Machine-learning estimates, not calculations

Migration of interstitial Mn in SnO [P4/nmm] (tetragonal, charge +2) was studied in ML-estimated r2SCAN, where its migration energy equals 0.65 eV.